Surrogate-model predictions

We ran estimated HSE06 on S_int(-2) in rhombohedral LaAlO3 and found that its energy barrier for diffusion (excluding formation) is 1.25 eV. We ran ML-r2SCAN on Li on Si moving with a neighbouring V_Si in the -1 charge state in SiC (P63mc) (4H) and found that its long-range migration barrier is 4.13 eV. We ran ML-predicted HSE06 on Ga in place of one Al atom next to a C atom at an interstitial site in wurtzite AlN (P63mc) and found that its binding energy for E_F pinned at the conduction band's bottom is 0.18 eV. We ran ML-estimated HSE06 on the C_La-C_La complex in hexagonal La2O3 and found that its binding energy (positive if they attract) (C_La(+2) + C_La(+3) → C_La–C_La(+5)) is 0.92 eV.